Machine-learning estimates, not calculations

| Crystal | Symmetry | Case | Functional | Remark | Result |
|---|---|---|---|---|---|
| HfO2 | Pca21 | substitutional Lu on the Hf site and the Ta_Hf substitutional defect side by side | ML-predicted HSE06 | - | complex binding energy with E_F at the conduction band's bottom -0.5 eV |
| ZnO | - | pair made of Li in an interstitial position and vanadium in an interstitial position | surrogate HSE06 | shallow levels aren't counted | (3+/2+) defect level above the top of the valence band 1.42 eV |